## ordered Cs1.5K0.5AuP (space group Pm, No. 6)
ML-r2SCAN with spin–orbit coupling results
valence-band spin-splitting energy: 0.2 meV

## Cs3Ta(O2)4 (space group I-42m, No. 121)
ML-r2SCAN with spin–orbit coupling results
valence-band spin-splitting energy: 0.1 meV

## OsInGa2 (space group P-421m, No. 113)
ML-r2SCAN with spin–orbit coupling results
valence-band spin-splitting energy: 0.0 meV

## Rb6NbI4Br5 (space group C2/m)
ML-r2SCAN with spin–orbit coupling results
valence-band spin-splitting energy: 0.0 meV